Calculated results with some random noise added

4H-silicon carbide, vanadium replacing Si complexed with a F interstitial / approximate HSE06 hybrid DFT / E_bind for vanadium_Si^{0} + F_i^{-} → (vanadium_Si-F_i)^{-} (positive if bound) 0.67 eV
HfZrO4 (Pc), Ta on Hf's site next to a vacancy of O, an ordered alloy / approximate HSE06 hybrid DFT (remark: some electrons of Ta_Hf(-3) may be the host's own) / E_bind for Ta_Hf^{3-} + v_O^{0} → (Ta_Hf-v_O)^{3-} (positive if bound) 1.12 eV
monoclinic HfO2 (P21/c), Sn on Hf's site next to W on Hf's site / approximate HSE06 hybrid DFT / E_bind for Sn_Hf^{0} + W_Hf^{0} → (Sn_Hf-W_Hf)^{0} (positive if bound) 0.05 eV
zinc-blende SiGe (F-43m), C on Si's site next to a vacancy of Si, an ordered alloy / approximate HSE06 hybrid DFT (remark: C_Si–v_Si(0) can rearrange into a lower defect; C_Si–v_Si can rearrange into a lower defect; C_Si(0) can rearrange into a lower defect) / E_bind for neutral pair from neutral constituents (positive if bound) -0.01 eV
2H-molybdenum disulphide, O replacing S complexed with Ti replacing Mo (O_S–Ti_Mo) / approximate HSE06 hybrid DFT / E_bind for neutral pair from neutral constituents (positive if bound) 0.17 eV
CdTe (cadmium telluride), As replacing Te complexed with Ga replacing Cd (As_Te–Ga_Cd) / approximate HSE06 hybrid DFT / E_bind for Fermi energy at the conduction band edge (positive if bound) 0.38 eV
diamond-cubic Ge (Fd-3m), S on Ge's site next to S on Ge's site / approximate HSE06 hybrid DFT / E_bind for Fermi energy at the valence band edge (positive if bound) 1.55 eV